Machine-learning estimates for known or invented materials (not calculations).

When the (10-14) surface of Ni3(BO3)2 in R-3c (from the bulk band edges) is calculated with ML-hybrid DFT (HSE06), the ionization energy is 7.3 eV. When a (010)-oriented surface of Sr$_{2}$MgWO$_{6}$ (strontium magnesium tungstate) in P2$_{1}$/c (from the bulk band edges) is calculated with ML-DFT (r2SCAN), the ionization energy is 6.8 eV. We ran ML-hybrid DFT (HSE06) on the GaAgGeO$_{4}$(110) surface in I$\bar{4}$ (from the bulk band edges) and found that its ionization energy is 8.2 eV. When the Hg$_{2}$ZnSe$_{3}$(100) surface in Imm2 (from the bulk band edges) is calculated with ML-r2SCAN+rVV10, the ionization energy is 5.5 eV.